Estimates, from a fitted model

For each compound: ML-estimated bulk modulus [GPa]; ML-estimated enthalpy of formation from the elements [eV/atom]
CdY$_2$O$_4$: 140, -3.18
CeIn$_5$Fe: 74, -0.29
SnAsNO6 (Pbca): 36, -1.09
In$_3$Ag$_2$Br$_3$O$_{13}$: 46, -0.64
Pt$_3$As$_4$S$_{16}$: 26, -0.23
GdTe$_2$O$_2$: 62, -1.99
F$_2$: 4.0, -0.22
K2Cu(NO3)4: 18, -0.75
Au$_{0.13}$Pd$_{0.87}$Te$_2$: 62, -0.28
Ti$_4$Si$_2$O: 170, -1.37
Mn$_3$Bi: 54, 0.02
Zr0.92Ti0.08Si: 140, -0.98
MnCuS$_2$: 71, -0.63
Te$_{0.14}$Ti$_{0.86}$: 110, -0.28
CSI: 11, 0.27
PAsO: 18, -0.86